Surrogate-model predictions

Q: What does ML-estimated r²SCAN+rVV10 give for RuB2(001) grown on rhombohedral MoS2(0001) (remark: this method failed a lab check: work of separation)?
A: The work of interfacial separation is 1.54 J/m².

Task: estimate the ML-estimated r²SCAN+rVV10 result for Pd(001) on ScB2(10−11) (aluminium diboride structure) (remark: this method has passed no lab check, and failed one on pairs that react).
Answer: work of separation (WoS) 3.93 J/m²

Task: estimate the ML-estimated r²SCAN+rVV10 result for Au(001) on Nb2O5(100) (B-type pentoxide structure) (remark: this method failed a lab check: a work of adhesion's change between two substrates).
Answer: work of separation (WoS) 0.68 J/m²

Task: estimate the ML-estimated r²SCAN+rVV10 result for Nb(110) on ReB2(10−10) (rhenium diboride structure) (remark: this method has passed no lab check, and failed one on pairs that react).
Answer: work of separation (WoS) 5.44 J/m²

Task: estimate the ML-estimated r²SCAN+rVV10 result for W5Si3(100) grown on BaTe(100) (remark: this method failed a lab check: work of separation).
Answer: work of interfacial separation 1.14 J/m²

Q: What does ML-estimated r²SCAN+rVV10 give for Ta5Si3(211) grown on Ti(0001)?
A: The work of interfacial separation is 4.53 J/m².

Q: What does ML-estimated r²SCAN+rVV10 give for Im-3m Cr(110) on P42/mnm CoGa3(100)?
A: The work of interfacial separation is 3.14 J/m².

Q: What does ML-estimated r²SCAN+rVV10 give for Ta5Si3(101) grown on BiGaO3(001) (remark: this method failed a lab check: work of separation)?
A: The work of interfacial separation is 2.23 J/m².

Task: estimate the ML-estimated r²SCAN+rVV10 result for TiNb3O6(10-11) grown on TlCl(110).
Answer: work of interfacial separation 0.92 J/m²

Q: What does ML-estimated r²SCAN+rVV10 give for TaO2(101) grown on InTe(111)?
A: The work of interfacial separation is 0.93 J/m².

Task: estimate the ML-estimated r²SCAN+rVV10 result for BaAu2P4(001) grown on KNdTe2(10-14).
Answer: work of interfacial separation 0.62 J/m²

Q: What does ML-estimated r²SCAN+rVV10 give for F-43m TmNiSb(100) on Fd-3m Si(100)?
A: The work of interfacial separation is 2.35 J/m².

Task: estimate the ML-estimated r²SCAN+rVV10 result for PdGe(101) grown on Ag2BaSnSe4(010) (remark: this method failed a lab check: work of separation).
Answer: work of interfacial separation 0.92 J/m²

Task: estimate the ML-estimated r²SCAN+rVV10 result for Hf(0001) on Ni2Si(101) (Co2Si structure) (remark: this method has passed no lab check, and failed one on pairs that react).
Answer: work of separation (WoS) 4.46 J/m²

Task: estimate the ML-estimated r²SCAN+rVV10 result for SrSn(001) grown on AlN(10-10) (remark: this method failed a lab check: work of separation).
Answer: work of interfacial separation 1.18 J/m²

Q: What does ML-estimated r²SCAN+rVV10 give for SrO2(001) grown on ScN(100)?
A: The work of interfacial separation is 0.72 J/m².

Q: What does ML-estimated r²SCAN+rVV10 give for RuO2(110) grown on IrGe(001)?
A: The work of interfacial separation is 1.7 J/m².

Q: What does ML-estimated r²SCAN+rVV10 give for SrNbO3(010) grown on BaNb4O6(100)?
A: The work of interfacial separation is 3.98 J/m².

Task: estimate the ML-estimated r²SCAN+rVV10 result for BaPd(010) grown on TeO3(01-12) (remark: this method failed a lab check: work of separation).
Answer: work of interfacial separation 3.39 J/m²

Q: What does ML-estimated r²SCAN+rVV10 give for Os(0001) grown on KYS2(0001) (remark: this method failed a lab check: work of separation)?
A: The work of interfacial separation is 0.43 J/m².

Task: estimate the ML-estimated r²SCAN+rVV10 result for LaRh(010) grown on RuAl(100).
Answer: work of interfacial separation 3.16 J/m²

Q: What does ML-estimated r²SCAN+rVV10 give for YGe3(010) grown on BiCuS2(001) (remark: this method failed a lab check: work of separation)?
A: The work of interfacial separation is 1.91 J/m².

Q: What does ML-estimated r²SCAN+rVV10 give for Pt(111) on WSi-terminated W5Si3(110) (W5Si3 structure) (remark: this method has passed no lab check, and failed one on pairs that react)?
A: The work of separation (WoS) is 5.15 J/m².

Q: What does ML-estimated r²SCAN+rVV10 give for NbSi2(10-10) grown on Pr2O2S(01-11) (remark: this method failed a lab check: work of separation)?
A: The work of interfacial separation is 1.48 J/m².